Machine-learned estimates follow: all values approximate what the named method would give, and none is a calculation or measurement. Some random noise has been added.

As for S at a site normally held by Si in the interfacial region of TiPt₈ (relaxed from COD 1522696)/Si(110) (remark: an idealized interface), the interface segregation energy (lowest-energy interface site minus semiconductor bulk site) with ML-estimated r²SCAN comes out at about -2.21 eV.
For the work of separation (relaxed separated slabs minus the joined interface, per unit area, with the impurity on its preferred side) of B-ended CuAl2-type Mo₂B(001) covered first with 9.0e14 B atoms per square centimetre and then with Cd(0001) (remark: this method has passed no lab check, and failed one on pairs that react), ML-estimated r²SCAN+rVV10 yields about 1.58 J m⁻².
For the Zr interstitial sitting between the Cu film and the Si(110) surface (remark: an idealized interface), the interfacial segregation energy (energy at the preferred interface site, taking the semiconductor interior as zero) at the ML-estimated r²SCAN level of theory is -2.0 eV.
ML-estimated HSE06 predicts the binding energy (positive if they attract) (between neutral defects) for the Li_i–Mg_Ga center in CuAu-I ordered In0.5Ga0.5As (ordered alloy structure) to be 1.5 eV.
The table lists the ML-estimated r²SCAN interface segregation energy for HfN on Si(111) with an interstitial Au atom at the interface (remark: an idealized interface) as about -2.8 eV.
The ML-estimated HSE06 functional places the binding energy Eb (neutral pair from neutral constituents, > 0 is attractive) for a pair made of a Li interstitial and a substitutional Zn atom in diamond-cubic Ge at about 1.4 eV.
With ML-estimated r²SCAN+rVV10, the film-substrate work of separation (including relaxation, with the impurity remaining on the surface where it is more stable) for Rh(001) deposited over Si at an areal density of 11.0 nm^-2 on zircon-type ZrSiO₄(101) (remark: this method failed a lab check: a work of adhesion's change between two substrates) is 1.41 J m⁻².
Estimated pairing energy for neutral pair from neutral constituents (positive means attraction) for vanadium on Hf's site next to interstitial F in HfO2 (Pca21) (ML-estimated HSE06): 5.0 eV.
The binding energy (positive if they attract) (between neutral defects) for a vacancy–chlorine defect pair (V_Zn–Cl_i) in zinc blende ZnS (F-43m), according to ML-estimated HSE06, is 3.88 eV.
Turning to the Na_i defect at the SiGe(100) face beneath a layer of Hf₅Ga₃ (remark: an idealized interface), the ML-estimated r²SCAN segregation energy per atom (most stable interface position minus a position inside the semiconductor) amounts to -1.6 eV.
Going by ML-estimated r²SCAN, the solute segregation energy (energy with the dopant at its preferred interface site less that with it in the semiconductor) for the Co_i defect sitting between the TiCr₂ (relaxed from COD 1525361) film and the Si(111) surface (remark: an idealized interface) should be about -2.4 eV.
Density functional theory with ML-estimated HSE06 puts the pairwise binding energy for one Cl atom in place of a host S atom and Sc on the Mo sublattice in adjacent positions in the monolayer MoS₂ lattice (remark: all defects neutral) at 2.3 eV.
Modelling substitutional N on the Ge site at the Ge(111) face beneath a layer of Hf₃Si₂ (U3Si2 type) (remark: an idealized interface) with ML-estimated r²SCAN, one finds that the dopant segregation energy (best interface site relative to the semiconductor interior, negative if the interface is preferred) is -4.3 eV.
Note that the ML-estimated r²SCAN interfacial work of separation (both surfaces relaxed, impurity retained by the one that binds it more strongly) for Sn(100) in contact with rock salt-type ZrN(001) across an interface containing 9.5e14 Mn atoms per square centimetre (remark: not checked against measurements) is 2.22 J m⁻².
Question: For the Ba(110)-on-bixbyite-type Sc₂O₃(110) interface carrying B at a dose of 1.4e15 cm^-2 (remark: this method failed a lab check: a work of adhesion's change between two substrates), what is the separation energy per unit area (after relaxation, impurity kept on the side that minimizes the energy) in ML-estimated r²SCAN+rVV10? Answer: 0.6 J m⁻².
[ML-estimated r²SCAN+rVV10] The relaxed work of separation for the Ru(0001)/litharge-type PbO(001) interface with an amount of S equivalent to 2/3 ML (remark: this method failed a lab check: a work of adhesion's change between two substrates) is 0.3 J m⁻².
